{"compound": "LaNbRuGe2", "space_group": "I-4m2", "method": "ML-r²SCAN", "magnetic moment per atom [μB/atom]": 0.013}
{"compound": "Gd(OH)Se", "space_group": "P21/m", "method": "ML-r2SCAN shifted to the HSE06 gap", "absorption threshold for vertical transitions at α = 10 μm⁻¹ [eV]": 3.83}
{"compound": "VSi₂Zn", "space_group": "P4/mmm, #123", "method": "ML-r²SCAN", "interband imaginary permittivity ε″ at 5 eV": 16.0}
{"compound": "LaMnFeB₆", "space_group": "Imm2, #44", "method": "ML-r²SCAN", "largest atom-resolved magnetic moment [Bohr magnetons]": 2.36}